Neural-network predictions for real and hypothetical materials.

We ran ML-r²SCANh, of the electrons alone, at long wavelengths on ZnPoO3 (P21/c) and found that its optical birefringence is 0.147. We ran ML-r2SCAN meta-GGA on Mn2FeNi4Sb (I41/amd) and found that its lowest energy among non-FM spin configurations, referenced to FM is 39 meV per magnetic atom. We ran ML-r²SCAN and r²SCAN+rVV10 on Ba4Ag2AsP (P2/m) and found that its electronic dipole polarizability is 49.1 Å³ per formula unit. We ran ML-r2SCAN meta-GGA on Ni4Pt5Au (P4/mmm) and found that its luminous transmittance T_lum for a 10 nm thin film is 20.2 %.